A fitted model's guesses for known or invented materials (not calculations)

Calculations on Ag3Al6P10N5 (space group P1, #1) with ML-r²SCAN yield a net spin moment of 0.000 Bohr magnetons per atom.
Calculations on Ti8ON7 (space group Fm-3m, #225) with ML-r²SCAN yield a net spin moment of 0.000 Bohr magnetons per atom.
Calculations on In2PtSe4 (space group I-42m, #121) with ML-r²SCAN+rVV10 yield a net spin moment of 0.000 Bohr magnetons per atom.
With ML-r²SCAN+rVV10, we obtain for Al4As3 (space group R-3m, #166) a net spin moment of 0.000 Bohr magnetons per atom.
Calculations on Zr4TeC3 (space group R-3m) with ML-r²SCAN yield a net spin moment of 0.000 Bohr magnetons per atom.
Calculations on ordered TbSb0.8As0.2 (space group I4/mmm, #139) with ML-r²SCAN+rVV10 (remark: 4f moments left out) yield a net spin moment of 0.000 Bohr magnetons per atom.
With ML-r²SCAN+rVV10, we obtain for OsReMg2Br12 (space group C2/m, #12) a net spin moment of 0.000 Bohr magnetons per atom.
With ML-HSEsol, we obtain for Sr8UCrO14 (space group P63mc) a net spin moment of 0.001 Bohr magnetons per atom.
With ML-r²SCAN+rVV10, we obtain for BaV2O6 (barium metavanadate) (space group Cmce, #64) a net spin moment of 0.000 Bohr magnetons per atom.
With ML-r²SCAN+rVV10, we obtain for Au4Ag2Sr (space group I4/mmm, #139) a net spin moment of 0.000 Bohr magnetons per atom.
Calculations on Ni3CaGe (space group Pm-3m, #221) with ML-r²SCAN yield a net spin moment of 0.001 Bohr magnetons per atom.
Calculations on Cr2FeSeO3 (space group Imm2, #44) with ML-r²SCAN yield a net spin moment of 0.002 Bohr magnetons per atom.
With ML-r²SCAN+D3, we obtain for Ti2C (dititanium carbide) (space group R-3m, #166) a net spin moment of 0.000 Bohr magnetons per atom.
With ML-r²SCAN, we obtain for Mn6Si4SnB16Pb (space group P63/mmc, #194) a net spin moment of 0.000 Bohr magnetons per atom.
With ML-OFR2, we obtain for Fe3In (space group Fm-3m) a net spin moment of 1.815 Bohr magnetons per atom.
Calculations on HgO (space group Pbcn) with ML-rev-vdW-DF2 yield a net spin moment of 0.000 Bohr magnetons per atom.
With ML-r²SCAN, we obtain for Mg2BaSi2O7 (space group Pmn21, #31) a net spin moment of 0.000 Bohr magnetons per atom.
Calculations on NiPtSr4 (space group P4/mmm) with ML-r²SCAN yield a net spin moment of 0.001 Bohr magnetons per atom.
With ML-r²SCAN+U, we obtain for TaNiLaCaO6 (space group C2/c, #15) a net spin moment of 0.000 Bohr magnetons per atom.
With ML-r²SCAN, we obtain for PtMg3Au2 (space group Pn-3m, #224) a net spin moment of 0.000 Bohr magnetons per atom.
Calculations on NiTa2EuTeS6 (space group Cmm2, #35) with ML-r²SCAN+rVV10 yield a net spin moment of 0.505 Bohr magnetons per atom.
With ML-r²SCAN, we obtain for Y7Zr21InN36 (space group Cm) a net spin moment of 0.000 Bohr magnetons per atom.
Calculations on LaSr2Te3 (space group Cmmm, #65) with ML-r²SCAN yield a net spin moment of 0.000 Bohr magnetons per atom.
With ML-r²SCAN, we obtain for Mg7Sc3 (space group C2/m, #12) a net spin moment of 0.001 Bohr magnetons per atom.
Calculations on Np15Mg24AsO64 (space group R3m, #160) with ML-r²SCAN yield a net spin moment of 0.138 Bohr magnetons per atom.
Calculations on Ti2Zr2C3 (space group C2/m, #12) with ML-r²SCAN yield a net spin moment of 0.000 Bohr magnetons per atom.
Calculations on double perovskite lanthanum nickel manganese oxide (space group P21/c, #14) with ML-HSE yield a net spin moment of 0.512 Bohr magnetons per atom.
With ML-r²SCAN, we obtain for InIr6 (space group C2/m, #12) a net spin moment of 0.000 Bohr magnetons per atom.
With ML-HSE06+D3, we obtain for Bi7Cu8Ga(P2Te6)8 (space group C2) a net spin moment of 0.000 Bohr magnetons per atom.
Calculations on NiGd (space group Fm-3m, #225) with ML-r²SCAN+rVV10 yield a net spin moment of 2.333 Bohr magnetons per atom.
Calculations on Pt2HfMgSb2 (space group R3m, #160) with ML-r²SCAN+rVV10 yield a net spin moment of 0.000 Bohr magnetons per atom.
With ML-r²SCAN+rVV10, we obtain for PuHCl2 (space group R3m, #160) a net spin moment of 0.301 Bohr magnetons per atom.